Estimated by a model fitted to DFT

With estimated DFT-HSE06, we obtain for Ca on Zr's site next to interstitial O in monoclinic ZrO2 in P21/c a complex binding energy for EF = Ev + Eg/2 (energy released on pairing) of 0.25 eV.
With estimated DFT-HSE06, we obtain for an As–Na defect pair (As_Ge–Naᵢ) in zinc-blende Si₀.₅Ge₀.₅ (ordered alloy) a complex binding energy for neutral defects (energy released on pairing) of 0.2 eV.
With ML-predicted DFT-HSE06, we obtain for an Au–N defect pair (Au_Si–Nᵢ) in Si-I a complex binding energy for Au_Si[0] + Nᵢ[+] -> (Au_Si-Nᵢ)[+] (energy released on pairing) of 1.1 eV.
With surrogate DFT-HSE06, we obtain for migration of the Te_N–V_N pair in AlN in P6₃mc, #186 (wurtzite, charge state +2) a migration barrier of 4.83 eV.
With ML-DFT-HSE06, we obtain for N on O's site next to interstitial Ni in bixbyite In2O3 in Ia-3 a complex binding energy for N_O[3+] + Niᵢ[2+] -> (N_O-Niᵢ)[5+] (energy released on pairing) of -1.75 eV.
With surrogate DFT-HSE06, we obtain for an As–F defect pair (AsGe–FGe) in diamond-cubic Ge in Fd3̄m, #227 a complex binding energy for As_Ge[+] + F_Ge[0] -> (As_Ge-F_Ge)[+] (energy released on pairing) of 1.07 eV.
Calculations on Ti on B's site next to interstitial vanadium (V, which isn't a vacancy) in h-BN in P63/mmc with ML-estimated DFT-HSE06 (remark: shallow levels aren't counted) yield a (−/0) CTL below the CBM of 0.45 eV.
With ML-estimated DFT-HSE06, we obtain for a B–O defect pair (B_C–Oᵢ) in cubic diamond (C) a complex binding energy for neutral defects (energy released on pairing) of 1.43 eV.
Calculations on diffusion of interstitial Co in TiO₂ in P4₂/mnm, #136 (rutile, charge state +1) with ML-DFT-r2SCAN yield a migration barrier of 0.72 eV.
With ML-DFT-HSE06, we obtain for a Re–Te defect pair (ReGa–TeAs) in zinc-blende GaAs in F4̄3m, #216 a complex binding energy for Re_Ga[+] + Te_As[+] -> (Re_Ga-Te_As)[2+] (energy released on pairing) of -0.17 eV.
With ML-estimated DFT-HSE06, we obtain for I on O's site next to N on O's site in HfO2 in Pca21 a complex binding energy for I_O[+] + N_O[+] -> (I_O-N_O)[2+] (energy released on pairing) of 0.91 eV.
With ML-predicted DFT-HSE06, we obtain for a Be–vacancy defect pair (BeSi–VSi) in alpha-quartz SiO₂ (remark: shallow levels aren't counted) a (6−/4−) CTL above the VBM of 6.27 eV.